Task: estimate the ML-r2SCAN result for Na3Sr2TaO6 (space group C2/m, #12) (remark: without LO-TO splitting).
Answer: highest optical phonon frequency at Γ 657 cm^-1

Task: estimate the ML-PBE0 result for Sr4ZnO5 (space group I4/m, #87) (remark: without LO-TO splitting).
Answer: highest optical phonon frequency at Γ 452 cm^-1

Q: What does ML-r²SCAN+U give for andalusite-type Al2GeO5 (remark: without LO-TO splitting)?
A: The highest optical phonon frequency at Γ is 992 cm^-1.

Task: estimate the ML-r2SCAN result for La5Ru3Ga2 (space group I213, #199) (remark: without LO-TO splitting).
Answer: highest optical phonon frequency at Γ 192 cm^-1

Q: What does ML-r²SCAN+U give for NaCuPO4 (space group Pnma) (remark: without LO-TO splitting)?
A: The highest optical phonon frequency at Γ is 1137 cm^-1.

Q: What does ML-r2SCAN give for LiMoO2(PO4) (space group P21/c, #14) (remark: without LO-TO splitting)?
A: The highest optical phonon frequency at Γ is 1175 cm^-1.

Task: estimate the ML-r2SCAN result for Hf3Bi (space group Pm-3n, #223) (remark: without LO-TO splitting).
Answer: highest optical phonon frequency at Γ 152 cm^-1

Task: estimate the ML-r²SCAN+U result for RbV(HPO3)2 (space group Cmc21) (remark: without LO-TO splitting).
Answer: highest optical phonon frequency at Γ 2542 cm^-1

Task: estimate the ML-r2SCAN result for yttrium niobate (YNbO4) (space group Pnc2, #30) (remark: without LO-TO splitting).
Answer: highest optical phonon frequency at Γ 814 cm^-1

Task: estimate the ML-r²SCAN+rVV10 result for chromium trisulfide (CrS3) (space group P21/m, #11) (remark: without LO-TO splitting).
Answer: highest optical phonon frequency at Γ 563 cm^-1

Q: What does ML-r²SCAN+rVV10 give for CaHSO4·2H2O (space group Cc, #9) (remark: without LO-TO splitting)?
A: The highest optical phonon frequency at Γ is 3775 cm^-1.

Q: What does ML-HSE06 give for SrCd2O3 (space group Cmc21, #36) (remark: without LO-TO splitting)?
A: The highest optical phonon frequency at Γ is 514 cm^-1.

Q: What does ML-r2SCAN give for Si2OSeS2 (space group P-4n2) (remark: without LO-TO splitting)?
A: The highest optical phonon frequency at Γ is 911 cm^-1.

Task: estimate the ML-r2SCAN result for magnesium niobate (MgNb2O6) (space group Ima2, #46) (remark: without LO-TO splitting).
Answer: highest optical phonon frequency at Γ 896 cm^-1

Q: What does ML-r²SCAN+rVV10 give for Ba3AlPS7 (space group Pnma) (remark: without LO-TO splitting)?
A: The highest optical phonon frequency at Γ is 596 cm^-1.

Q: What does ML-r2SCAN give for RhAsO4 (space group P42/mnm) (remark: without LO-TO splitting)?
A: The highest optical phonon frequency at Γ is 800 cm^-1.

Task: estimate the ML-r²SCAN+U result for zinc molybdate (ZnMoO4) (space group C2/m, #12) (remark: without LO-TO splitting).
Answer: highest optical phonon frequency at Γ 994 cm^-1

Q: What does ML-r2SCAN give for SrAgAlF6 (space group R-3m, #166) (remark: without LO-TO splitting)?
A: The highest optical phonon frequency at Γ is 621 cm^-1.

Q: What does ML-r2SCAN give for CsSCP (space group Pbcm, #57) (remark: without LO-TO splitting)?
A: The highest optical phonon frequency at Γ is 1537 cm^-1.

Task: estimate the ML-r2SCAN result for Nb4CaTa3Se9 (space group Pm-3n, #223) (remark: without LO-TO splitting).
Answer: highest optical phonon frequency at Γ 281 cm^-1

Task: estimate the ML-r2SCAN result for Na3SiB3O8 (space group P-4) (remark: without LO-TO splitting).
Answer: highest optical phonon frequency at Γ 1213 cm^-1

Q: What does ML-r²SCAN+U give for BaGd2NiO5 (space group Immm, #71) (remark: without LO-TO splitting)?
A: The highest optical phonon frequency at Γ is 727 cm^-1.

Q: What does ML-r2SCAN give for bismuth arsenate (BiAsO4) (space group P-6, #174) (remark: without LO-TO splitting)?
A: The highest optical phonon frequency at Γ is 853 cm^-1.

Q: What does ML-r²SCAN+U give for CaNi2MoO6 (space group R3) (remark: without LO-TO splitting)?
A: The highest optical phonon frequency at Γ is 786 cm^-1.

Task: estimate the ML-r2SCAN result for IrBiCu2O2Co2 (space group P4mm, #99) (remark: without LO-TO splitting).
Answer: highest optical phonon frequency at Γ 543 cm^-1

Task: estimate the ML-r2SCAN result for NaTlTcF6 (space group P-31c, #163) (remark: without LO-TO splitting).
Answer: highest optical phonon frequency at Γ 573 cm^-1

Q: What does ML-r2SCAN give for Ba8HfTi7O24 (space group I4/mmm) (remark: without LO-TO splitting)?
A: The highest optical phonon frequency at Γ is 777 cm^-1.

Task: estimate the ML-r2SCAN result for DyCu3B (space group P4mm, #99) (remark: without LO-TO splitting).
Answer: highest optical phonon frequency at Γ 610 cm^-1

Task: estimate the ML-r²SCAN+rVV10 result for RaRuCl6 (space group C2/c, #15) (remark: without LO-TO splitting).
Answer: highest optical phonon frequency at Γ 353 cm^-1

Task: estimate the ML-r²SCAN+U result for Cr3O8 (space group P-3, #147) (remark: without LO-TO splitting).
Answer: highest optical phonon frequency at Γ 1066 cm^-1

Q: What does ML-r2SCAN give for CaNi2As2 (space group P4/nmm, #129) (remark: without LO-TO splitting)?
A: The highest optical phonon frequency at Γ is 263 cm^-1.

Q: What does ML-r²SCAN+U give for BaLaF5 (space group P212121, #19) (remark: without LO-TO splitting)?
A: The highest optical phonon frequency at Γ is 429 cm^-1.